Rough figures, taken from calculations and perturbed at random

Within approximate DFT-r2SCAN, Si migration by the interstitial mechanism in SrTiO3 (space group I4/mcm) (tetragonal, charge +4) is found to have a migration barrier in all three dimensions of 1.35 eV.